- Ni(001) on La-terminated X1 oxyorthosilicate-structured La2SiO5(010): ML-r2SCAN+rVV10 with HSE06 band edges n-type Schottky barrier 2.45 eV
- Be(0001) on fluorite-structured SrF2(111): ML-r2SCAN+rVV10 with HSE06 band edges n-type Schottky barrier 3.60 eV
- Mg(0001) on olivine-structured BeAl2O4(101): ML-r2SCAN+rVV10 with HSE06 band edges n-type Schottky barrier 3.56 eV
- Ru(0001) on Si-ended La2SiO5(010) (X1 oxyorthosilicate structure): ML-r2SCAN+rVV10 with HSE06 band edges n-type Schottky barrier 2.34 eV